Surrogate-model predictions

compound  case  method  result
diamond cubic Si  ruthenium replacing a silicon atom paired with a chromium interstitial  ML-estimated HSE06  complex binding energy with E_F at the conduction band's bottom 1.42 eV
m-ZrO2  C_O-Na_i complex  ML-predicted HSE06  reaction energy gain for C_O(+6) + Na_i(+1) → C_O–Na_i(+7) -0.64 eV